Approximate values: calculated results with some random noise added.

Going by approximate PBE0, the transition level ε(+1/-1) measured from the VBM for the (Ga_Al + Cl_O) complex in α-Al2O3 (R-3c) should be about 7.07 eV.
Note that the approximate r2SCAN+rVV10 with HSE06 band edges p-type Schottky barrier for the tetragonal CrO2 (101)/rhombohedral TlBiTe2 (0001) interface (remark: this method failed a lab check: a barrier's change between two metals on one substrate) is -0.3 eV.
If you need the Eb (energy cost of separating the pair) for neutral defects for the (Si_Zn + Cu_Zn) complex in OZn, approximate HSE06 gives 1.5 eV.
For a system consisting of a tetragonal InGaP2 (100) [zincblende (110)]/cubic Tl2PtCl6 (110) junction, the approximate r2SCAN+rVV10 with HSE06 band edges conduction band discontinuity ΔEc (positive if higher in the film) is 0.2 eV.
